Estimated by a model fitted to DFT

Fe(110) deposited on GeF2(101) was studied in ML-r2SCAN+rVV10 (remark: this method failed a lab check: work of separation), where its work of separation W_sep equals 1.48 J/m².

Within ML-r2SCAN+rVV10, Fd-3m LiGa(111) on Fm-3m La(100) is found to have a work of separation W_sep of 1.58 J/m².

Within ML-r2SCAN+rVV10, Hf2Si(001) deposited on BaHfN2(001) (remark: this method failed a lab check: work of separation) is found to have a work of separation W_sep of 0.91 J/m².

a Ni(111)/GaN(11−20) stack was studied in ML-r2SCAN+rVV10 (remark: this method failed its lab check), where its work of separation W_sep equals 2.43 J/m².